compound  space group  functional  formation energy [eV/atom]
Hf9ZrTi3Nb3C4  Pmn21  ML-r2SCAN meta-GGA  -0.41
Ti2Te2Pb3Br3O10  R-3c  ML-r2SCAN meta-GGA  -1.75